{"compound": "Ca2LuUO6", "space_group": "P21/c", "system": "(010) surface", "method": "ML-r²SCAN", "predicted surface electronic gap [eV]": 1.87}
{"compound": "Fe(PO4)F(110)", "space_group": "C2/c, #15", "method": "ML-r²SCAN+U", "predicted surface electronic gap [eV]": 0.30}
{"compound": "Sr6SnGeSN6(110)", "space_group": "Pmn2_1, #31", "method": "ML-r²SCAN", "predicted surface electronic gap [eV]": 0.91}
{"compound": "K3POSe3", "space_group": "Cmc21", "system": "(110) surface", "method": "ML-r²SCAN", "predicted surface electronic gap [eV]": 2.45}
{"compound": "silver selenate(111)", "space_group": "Fddd, #70", "method": "ML-r²SCAN", "predicted surface electronic gap [eV]": 0.88}
{"compound": "Ba2P3(111)", "space_group": "P2_1/c, #14", "method": "ML-r²SCAN+rVV10", "predicted surface electronic gap [eV]": 0.54}
{"compound": "AtBS2(100)", "space_group": "P-1, #2", "method": "ML-r²SCAN+rVV10", "predicted surface electronic gap [eV]": 1.67}
{"compound": "CdC2O3", "space_group": "Cmcm", "system": "(100) surface", "method": "ML-r²SCAN+rVV10", "predicted surface electronic gap [eV]": 3.00}
{"compound": "HgBeSe2", "space_group": "I-42d", "system": "(102) surface", "method": "ML-r²SCAN", "predicted surface electronic gap [eV]": 1.28}
{"compound": "KH2S3(-221)", "space_group": "P-1, #2", "method": "ML-r²SCAN+rVV10", "predicted surface electronic gap [eV]": 2.54}
{"compound": "BiBr2Cl(001)", "space_group": "C2/m, #12", "method": "ML-r²SCAN+rVV10", "predicted surface electronic gap [eV]": 3.09}
{"compound": "Gd2(SO4)3", "space_group": "R-3c", "system": "(0001) surface", "method": "ML-r²SCAN", "predicted surface electronic gap [eV]": 3.90}
{"compound": "Ga2SiO5(001)", "space_group": "P2_1/c, #14", "method": "ML-r²SCAN", "predicted surface electronic gap [eV]": 3.28}
{"compound": "CuScOSe", "space_group": "P4/nmm", "system": "(102) surface", "method": "ML-r²SCAN", "predicted surface electronic gap [eV]": 1.05}
{"compound": "AlGaSb2", "space_group": "I-42d", "system": "(110) surface", "method": "ML-r²SCAN+rVV10", "predicted surface electronic gap [eV]": 0.75}
{"compound": "CaS3", "space_group": "P-421m", "system": "(201) surface", "method": "ML-r²SCAN+rVV10", "predicted surface electronic gap [eV]": 1.63}
{"compound": "silver indium selenide(110)", "space_group": "I-42d, #122", "method": "ML-r²SCAN+rVV10", "predicted surface electronic gap [eV]": 0.37}
{"compound": "RbLi2BN2(101)", "space_group": "I4/mmm, #139", "method": "ML-r²SCAN", "predicted surface electronic gap [eV]": 1.86}
{"compound": "LiAlS3O6Cl4(100)", "space_group": "Pnma, #62", "method": "ML-r²SCAN", "predicted surface electronic gap [eV]": 3.22}
{"compound": "Ba(SON)2(11-1)", "space_group": "C2/c, #15", "method": "ML-r²SCAN", "predicted surface electronic gap [eV]": 3.71}
{"compound": "In2SbCl6(11-1)", "space_group": "C2/m, #12", "method": "ML-r²SCAN+rVV10", "predicted surface electronic gap [eV]": 2.20}
{"compound": "ZnGaBO4(102)", "space_group": "Pnma, #62", "method": "ML-r²SCAN", "predicted surface electronic gap [eV]": 3.02}
{"compound": "yttrium oxytungstate(010)", "space_group": "P2_12_12_1, #19", "method": "ML-r²SCAN", "predicted surface electronic gap [eV]": 3.52}
{"compound": "TaVO5(11-1)", "space_group": "P-1, #2", "method": "ML-r²SCAN", "predicted surface electronic gap [eV]": 1.73}
{"compound": "Ga24SnSi5O48(13-1)", "space_group": "P2/m, #10", "method": "ML-r²SCAN", "predicted surface electronic gap [eV]": 2.18}
{"compound": "MgMoO4", "space_group": "F-43m", "system": "(110) surface", "method": "ML-r²SCAN", "predicted surface electronic gap [eV]": 3.71}
{"compound": "KYZr2Te6(0001)", "space_group": "P-31m, #162", "method": "ML-r²SCAN", "predicted surface electronic gap [eV]": 0.69}
{"compound": "Mg2DyNbO6(110)", "space_group": "Fm-3m, #225", "method": "ML-r²SCAN", "remark": "4f levels left out", "predicted surface electronic gap [eV]": 3.43}
{"compound": "Sr4Ca11CdO16(112)", "space_group": "I4/mmm, #139", "method": "ML-r²SCAN", "predicted surface electronic gap [eV]": 2.81}
{"compound": "BaPdO3(010)", "space_group": "C222_1, #20", "method": "ML-r²SCAN", "predicted surface electronic gap [eV]": 1.12}
{"compound": "Tl2Au2SnS4(012)", "space_group": "Fddd, #70", "method": "ML-r²SCAN+rVV10", "predicted surface electronic gap [eV]": 1.20}
{"compound": "KMgPbAs2(100)", "space_group": "P-1, #2", "method": "ML-r²SCAN+rVV10", "predicted surface electronic gap [eV]": 0.55}